Estimates, from a fitted model

# ML-estimated fundamental gap [eV]; ML-estimated melting temperature [K]; ML-estimated static dielectric constant; ML-estimated heat of formation [eV/atom]
LuIn(FeO3)2 (P63cm): 1.8 1890 15.6 -2.32
SrZn2Sb1.6Bi0.4: 0.05 1168 21.8 -0.55
S1.88Se0.12W: 2.0 1637 11.3 -0.87
Rb2KTbI6: 3.6 909 6.5 -1.68
HoHSeO5 (#14): 4.9 1068 9.7 -1.96
Ir3La4O12: 0.15 1861 21.2 -2.47
Ag9Sb5S12: 1.8 781 25.1 -0.21
NiS6Br3: 1.7 502 6.5 -0.26